Q: What does ML-DFT (r2SCAN) give for CaBiTaO$_{6}$(10$\bar{1}$2) surface [P$\bar{3}$1c] (from the bulk band edges)?
A: The ionization energy is 7.62 eV.

Q: What does ML-hybrid DFT (HSE06) give for the (110) surface of TiGe2O6 [C2/c] (from the bulk band edges)?
A: The ionization energy is 8.77 eV.

Task: estimate the ML-hybrid DFT (HSE06) result for Y$_{2}$ZrO$_{5}$(0 0 1) surface [Cmcm] (from the bulk band edges).
Answer: ionization energy 5.51 eV

Q: What does ML-hybrid DFT (HSE06) give for Y$_{2}$MgS$_{4}$(0 1 1) surface [Pnma] (from the bulk band edges)?
A: The ionization energy is 6.76 eV.

Task: estimate the ML-hybrid DFT (HSE06) result for Mg$_{3}$AlN$_{3}$(10$\bar{1}$0) surface [P6$_{3}$/mmc] (from the bulk band edges).
Answer: ionization energy 4.53 eV

Task: estimate the ML-hybrid DFT (HSE06) result for InGeF$_{7}$(2 0 $\bar{1}$) surface [P2$_{1}$] (from the bulk band edges).
Answer: ionization energy 12.06 eV

Task: estimate the ML-DFT (r2SCAN) result for CaIF(1 0 1) surface [P4/nmm] (from the bulk band edges).
Answer: ionization energy 6.53 eV

Q: What does ML-DFT (r2SCAN) give for the (0001) surface of Ba2Sn2WO9 [P-31m] (from the bulk band edges)?
A: The ionization energy is 4.82 eV.

Task: estimate the ML-hybrid DFT (HSE06) result for La$_{2}$Mg$_{4}$Sc$_{3}$In$_{3}$S$_{16}$(2 2 $\bar{1}$) surface [Cm] (from the bulk band edges).
Answer: ionization energy 6.56 eV

Task: estimate the ML-hybrid DFT (HSE06) result for Al$_{4}$In$_{3}$Ga$_{2}$Sb$_{9}$(10$\bar{1}$0) surface [P312] (from the bulk band edges).
Answer: ionization energy 4.79 eV

Q: What does ML-r2SCAN+U give for the (0 1 0) surface of FeAlO(BiO$_{4}$) [P2$_{1}$/c] (from the bulk band edges)?
A: The ionization energy is 6.54 eV.

Task: estimate the ML-hybrid DFT (HSE06) result for BaPt$_{3}$LuAlO$_{7}$(11$\bar{2}$0) surface [P6$_{3}$mc] (from the bulk band edges).
Answer: ionization energy 5.74 eV

Task: estimate the ML-hybrid DFT (HSE06) result for the (010) surface of Pd(PF6)2 [P-1] (from the bulk band edges).
Answer: ionization energy 10.99 eV

Q: What does ML-r2SCAN+U give for the (001) surface of BaCdB2O5 [P21/c] (from the bulk band edges)?
A: The ionization energy is 5.87 eV.

Task: estimate the ML-DFT (r2SCAN) result for the (100) surface of Fr2PbO2 [C2/c] (from the bulk band edges).
Answer: ionization energy 2.87 eV

Task: estimate the ML-DFT (r2SCAN) result for Tl$_{2}$Cd(SO$_{4}$)$_{2}$·6H$_{2}$O(1 0 0) surface [P2$_{1}$/c] (from the bulk band edges).
Answer: ionization energy 6.88 eV